Machine-learning estimates, not calculations

sodium sulfide (111)/barium bismuthate (001) interface | ML-predicted r2SCAN+rVV10 | work per unit area to separate the interface into two free surfaces 0.72 J m-2
BaNbO₃(100)/tetraindium triselenide (010) interface | ML-predicted r2SCAN+rVV10 (remark: this method failed a lab check: work of separation) | work per unit area to separate the interface into two free surfaces 0.63 J m-2
tantalum nitride (112̄0) [P6̄m2]/zinc selenide (110) interface | ML-predicted r2SCAN+rVV10 (remark: this method failed a lab check: work of separation) | work per unit area to separate the interface into two free surfaces 1.52 J m-2
YGe(010)/Ni₃Sn₄(100) interface | ML-predicted r2SCAN+rVV10 | work per unit area to separate the interface into two free surfaces 2.57 J m-2